# Estimates from a network trained on simulations for materials that may not exist

With ML-r2SCAN+rVV10, we obtain for P4/nmm BaHfN2(001) on Im-3m Mo(110) (remark: this method failed a lab check) a work of separation of 0.9 J/m².
Calculations on P4/nmm InBi(102) on I4/mmm Ca4Bi2O(001) with ML-r2SCAN+rVV10 (remark: this method failed a lab check) yield a work of separation of 0.6 J/m².
Calculations on F-43m AlSb(110) on Pnnm CuSe2(010) with ML-r2SCAN+rVV10 (remark: this method failed a lab check) yield a work of separation of 0.9 J/m².
Calculations on P-31m Li2ZrF6(10-10) on P63/mmc LiO(11-20), fit 3 with ML-r2SCAN+rVV10 (remark: this method failed a lab check) yield a work of separation of 0.7 J/m².
With ML-r2SCAN+rVV10, we obtain for CoSi₂(110) on a CuAlS₂(110) substrate (remark: this method failed a lab check) a work of separation of 1.4 J/m².
With ML-r2SCAN+rVV10, we obtain for AlNbO₄(001) on a HfC(100) substrate (remark: this method failed a lab check) a work of separation of 1.1 J/m².
With ML-r2SCAN+rVV10, we obtain for SrTl(110) on a t-HfO₂(100) substrate (remark: this method failed a lab check) a work of separation of 1.4 J/m².
With ML-r2SCAN+rVV10, we obtain for PbI₂(0001) on a cubic CdSe(110) substrate (remark: this method failed a lab check) a work of separation of 0.2 J/m².
Calculations on Ta₃N₅(001) on a GaAs(111)B substrate with ML-r2SCAN+rVV10 (remark: this method failed a lab check) yield a work of separation of 1.6 J/m².
With ML-r2SCAN+rVV10, we obtain for HfB₂(10-11) on a Ba₂Nb₅O₉(001) substrate (remark: this method failed a lab check) a work of separation of 1.7 J/m².
With ML-r2SCAN+rVV10, we obtain for CoSi(100) on a SrS(100) substrate (remark: this method failed a lab check) a work of separation of 1.0 J/m².
Calculations on hexagonal GaN(10-10) on a WC(10-10) substrate with ML-r2SCAN+rVV10 (remark: this method failed a lab check) yield a work of separation of 2.3 J/m².
Calculations on NiAl(110) on a Li₂CN₂(101) substrate with ML-r2SCAN+rVV10 (remark: this method failed a lab check) yield a work of separation of 0.5 J/m².
With ML-r2SCAN+rVV10, we obtain for Mg₂Sn(111) on a triclinic HfZrO₄(110) [baddeleyite (110)] substrate (remark: this method failed a lab check) a work of separation of 1.2 J/m².
With ML-r2SCAN+rVV10, we obtain for TaSb₂(10-1) on a Zr₃O(10-11) substrate (remark: this method failed a lab check) a work of separation of 2.6 J/m².
With ML-r2SCAN+rVV10, we obtain for HfRu(110) on a Sb₂S₃(100) substrate (remark: this method failed a lab check) a work of separation of 2.5 J/m².
Calculations on Ca₂ZnN₂(001) on a CaTe(100) substrate with ML-r2SCAN+rVV10 (remark: this method failed a lab check) yield a work of separation of 0.6 J/m².
Calculations on Fm-3m Ir(111) on Pnma Sb2Se3(100) with ML-r2SCAN+rVV10 (remark: this method failed a lab check) yield a work of separation of 1.8 J/m².
With ML-r2SCAN+rVV10, we obtain for Im-3m K(110) on P4/mbm RbAlF4(001) (remark: this method failed a lab check) a work of separation of 0.2 J/m².
Calculations on TiAlN₂(001) [rock salt (100)] on a Cu₂CdGeSe₄(001) substrate with ML-r2SCAN+rVV10 (remark: this method failed a lab check) yield a work of separation of 1.5 J/m².
Calculations on NaCl(100) on a rhombohedral LaAlO₃(01-12) substrate, fit 3 with ML-r2SCAN+rVV10 (remark: this method failed a lab check) yield a work of separation of 0.7 J/m².
Calculations on Li(110) on a body-centered cubic W(100) substrate, fit 4 with ML-r2SCAN+rVV10 (remark: this method failed a lab check) yield a work of separation of 2.5 J/m².
Calculations on MgBr₂(0001) on a LiNbO₂(0001) substrate with ML-r2SCAN+rVV10 (remark: this method failed a lab check) yield a work of separation of 0.3 J/m².
Calculations on FeP₂(101) on an Au(111) substrate with ML-r2SCAN+rVV10 (remark: this method failed a lab check) yield a work of separation of 2.4 J/m².